Estimates, from a fitted model

Table. ML-estimated bulk modulus K [GPa].
Tb7I16 20.0
Ta2CoC 255
CuAsRh 146
GePt2 198
HgTe0.7Se0.3 (space group F-43m) 46.5
SrZnS2 58
Mg0.08Al0.0108Zn0.74Ga1.99Fe0.1692O4 196
monoclinic B2(WO4)3 (space group C2/c) 64